Approximate values from a learned model (not first-principles results):

ML-r2SCAN+rVV10 predicts that tetragonal MoSi₂(001) deposited on fcc Co(100) has a Φ(MoSi₂) − Φ(Co) of 0.15 eV. ML-r2SCAN+rVV10 gives tetragonal Sn(100) deposited on CrB-type TaB(010) a Φ(Sn) − Φ(TaB) of -0.26 eV. ML-r2SCAN+rVV10 predicts that hexagonal YGa₂(0001) deposited on monoclinic Pt₆Si₅(001) has a Φ(YGa₂) − Φ(Pt₆Si₅) of -1.59 eV. ML-r2SCAN+rVV10 gives fcc Pd(111) deposited on bcc W(110) a Φ(Pd) − Φ(W) of 0.26 eV. ML-r2SCAN+rVV10 gives tetragonal CoPt(101) deposited on perovskite Ti₃AlC(110), coincidence cell 4 a Φ(CoPt) − Φ(Ti₃AlC) of 1.65 eV. ML-r2SCAN+rVV10 predicts that cubic VN(100) deposited on tetragonal Nb₅Te₄(110) has a Φ(VN) − Φ(Nb₅Te₄) of -0.17 eV. ML-r2SCAN+rVV10 predicts that bcc Cs(111) deposited on orthorhombic MnGa(110) has a Φ(Cs) − Φ(MnGa) of -2.54 eV. ML-r2SCAN+rVV10 gives tetragonal Ni₂B(110) deposited on ZnCd(100) (Pm-3m) a Φ(Ni₂B) − Φ(ZnCd) of 0.72 eV. ML-r2SCAN+rVV10 gives antiperovskite Ti₃InN(110) deposited on L21 Co₂FeAl(100), coincidence cell 2 a Φ(Ti₃InN) − Φ(Co₂FeAl) of -0.68 eV. ML-r2SCAN+rVV10 gives fcc Pd(100) deposited on β-WP₂(021), coincidence cell 3 a Φ(Pd) − Φ(WP₂) of 0.15 eV. ML-r2SCAN+rVV10 gives bcc Cr(110) deposited on tetragonal WSi₂(001) a Φ(Cr) − Φ(WSi₂) of 0.22 eV. ML-r2SCAN+rVV10 predicts that Pm-3m LaPb3(110) on Pm-3m ScAl3(110) has a Φ(LaPb₃) − Φ(ScAl₃) of -0.24 eV.